# Learned estimates of DFT results (not first-principles results)

* Au(001) in contact with ScPO₄(100) (zircon structure): ML-r2SCAN+rVV10 (remark: this method failed a lab check) work of separation 0.5 J/m2
* Cu₃Au(111) in contact with TiAl-terminated Ti₃AlC(111) (antiperovskite structure): ML-r2SCAN+rVV10 (remark: this method failed a lab check) work of separation 3.8 J/m2
* CoAl(110) in contact with V-terminated V₃Si(001) (A15 structure): ML-r2SCAN+rVV10 (remark: this method failed a lab check) work of separation 4.0 J/m2
* Re(0001) in contact with RuB₂(110) (ruthenium diboride structure): ML-r2SCAN+rVV10 (remark: this method failed a lab check) work of separation 4.9 J/m2
* Cu(001) in contact with SnO₂(101) (rutile structure): ML-r2SCAN+rVV10 (remark: this method failed a lab check) work of separation 1.9 J/m2
* Pb(111) in contact with SiO₂(100) (rutile structure): ML-r2SCAN+rVV10 (remark: this method failed a lab check) work of separation 0.3 J/m2
* Rh(111) in contact with ZrC(001) (rock salt structure): ML-r2SCAN+rVV10 (remark: this method failed a lab check) work of separation 3.6 J/m2
* RuAl(110) in contact with Nb₂O₅(100) (B-type pentoxide structure): ML-r2SCAN+rVV10 (remark: this method failed a lab check) work of separation 1.5 J/m2
* Rh(001) in contact with MoN-terminated MoN(112̄0) (δ-MoN structure): ML-r2SCAN+rVV10 (remark: this method failed a lab check) work of separation 4.4 J/m2
* Re(0001) in contact with Pd-terminated PdCoO₂(0001) (delafossite structure): ML-r2SCAN+rVV10 (remark: this method failed a lab check) work of separation 5.5 J/m2
* CuZn(110) on WC-ended W2C(110) (ζ-Fe2N structure): ML-r2SCAN+rVV10 (remark: this method failed a lab check) work of separation 3.3 J/m2
* Pb(111) on CaF2(111) (fluorite structure): ML-r2SCAN+rVV10 (remark: this method failed a lab check) work of separation 0.3 J/m2